Machine-learning estimates, not calculations

{"compound": "HfS₂(0001) covered by TiB₂(0001)", "method": "surrogate r2SCAN+rVV10", "remark": "this method failed a lab check: work of separation", "work of separation [J m-2]": 2.55}
{"compound": "Pd₇Se₄(110) covered by Ir₂Si(001)", "method": "surrogate r2SCAN+rVV10", "work of separation [J m-2]": 2.93}